Output of a DFT surrogate for possibly hypothetical materials (not first-principles results).

Task: estimate the ML-r2SCAN with HSE06 band edges result for Hf<sub>5</sub>Si<sub>3</sub>/Si(111), with interfacial Li (remark: this method failed a lab check).
Answer: electron barrier 0.39 eV

Task: estimate the ML-r2SCAN, quasi-harmonic to first order result for VCrC2 (R-3m).
Answer: mean linear thermal expansion at 300 K by r2SCAN 6.7 10⁻⁶/K